Q: What does ML-DFT-r2SCAN give for Ti2SnC (titanium tin carbide) (P6_3/mmc, #194)?
A: The interband contribution to ε2 at 1 eV is 24.

Q: What does ML-DFT-r2SCAN give for GaNb (P4/mmm, #123)?
A: The interband contribution to ε2 at 1 eV is 29.

Q: What does ML-DFT-r2SCAN give for AlIr3 (P2_1/m, #11)?
A: The interband contribution to ε2 at 1 eV is 45.

Q: What does ML-DFT-r2SCAN give for Pd2RhY6 (P-3m1, #164)?
A: The interband contribution to ε2 at 1 eV is 33.

Task: estimate the ML-DFT-r2SCAN result for V5P4 (I4/m, #87).
Answer: interband contribution to ε2 at 1 eV 34

Q: What does ML-DFT-r2SCAN give for RbY3Al27Ir6 (P3m1)?
A: The interband contribution to ε2 at 1 eV is 27.

Task: estimate the ML-r²SCAN+rVV10 result for AsFeB (P4/nmm, #129).
Answer: interband contribution to ε2 at 1 eV 30

Task: estimate the ML-DFT-r2SCAN result for In5Mn12Ba2 (Cmce, #64).
Answer: interband contribution to ε2 at 1 eV 35

Q: What does ML-DFT-r2SCAN give for Pt10Pd2Cu3 (R-3, #148)?
A: The interband contribution to ε2 at 1 eV is 70.

Q: What does ML-DFT-r2SCAN give for Ta3W2Pd (P4/mmm)?
A: The interband contribution to ε2 at 1 eV is 40.

Q: What does ML-r²SCAN+rVV10 give for Sr6NiMg (C2/m)?
A: The interband contribution to ε2 at 1 eV is 25.

Q: What does ML-DFT-r2SCAN give for Ti3Sr7N2 (Cmmm, #65)?
A: The interband contribution to ε2 at 1 eV is 18.

Q: What does ML-DFT-r2SCAN give for Y2SrSi2 (P4/mbm, #127)?
A: The interband contribution to ε2 at 1 eV is 18.

Q: What does ML-r²SCAN+rVV10 give for AgTa4Te8 (P-6m2, #187)?
A: The interband contribution to ε2 at 1 eV is 8.

Task: estimate the ML-DFT-r2SCAN result for Rh5Sn (P4/mmm, #123).
Answer: interband contribution to ε2 at 1 eV 66

Task: estimate the ML-DFT-r2SCAN result for Hf5Rh4Al (P4/mmm).
Answer: interband contribution to ε2 at 1 eV 33